Machine-learning estimates, not calculations

Task: estimate the ML-estimated r2SCAN+rVV10 result for tetragonal Ta5Si3 (101)/fcc Pt (111).
Answer: work of separation per unit area 5.2 J/m^2

Task: estimate the ML-estimated r2SCAN+rVV10 result for L21 Co2FeAl (110)/cubic LaS (100).
Answer: work of separation per unit area 1.9 J/m^2

Q: What does ML-estimated r2SCAN+rVV10 give for fcc Cu (100)/tetragonal AgIn5Se8 (001) (remark: this method failed a lab check: work of separation)?
A: The work of separation per unit area is 1.1 J/m^2.

Task: estimate the ML-estimated r2SCAN+rVV10 result for orthorhombic ZrTe5 (010)/cubic MgAu (111).
Answer: work of separation per unit area 0.8 J/m^2

Q: What does ML-estimated r2SCAN+rVV10 give for P-6m2 MoC(11-20) on Pnma YScO3(100) (remark: this method failed a lab check: work of separation)?
A: The work of separation per unit area is 1.6 J/m^2.

Q: What does ML-estimated r2SCAN+rVV10 give for γ′-Cu3Al (001)/cubic Fe4N (100)?
A: The work of separation per unit area is 3.5 J/m^2.

Task: estimate the ML-estimated r2SCAN+rVV10 result for Fm-3m Ni(110) on I41/amd ScPO4(100) (remark: this method failed a lab check: work of separation).
Answer: work of separation per unit area 0.9 J/m^2

Task: estimate the ML-estimated r2SCAN+rVV10 result for orthorhombic LaRh (001)/hexagonal NbN (10-11).
Answer: work of separation per unit area 2.9 J/m^2

Task: estimate the ML-estimated r2SCAN+rVV10 result for tetragonal Hf3Ge2 (100)/orthorhombic Nb3B4 (001).
Answer: work of separation per unit area 4.2 J/m^2

Task: estimate the ML-estimated r2SCAN+rVV10 result for hexagonal Dy (10-11)/cubic YH2 (111).
Answer: work of separation per unit area 1.8 J/m^2

Task: estimate the ML-estimated r2SCAN+rVV10 result for Pm-3m YB6(110) on Cmcm ZrGe2(021).
Answer: work of separation per unit area 2.1 J/m^2

Task: estimate the ML-estimated r2SCAN+rVV10 result for P6322 Ni3N(0001) on P63mc BeO(10-10) (remark: this method failed a lab check: work of separation).
Answer: work of separation per unit area 1.7 J/m^2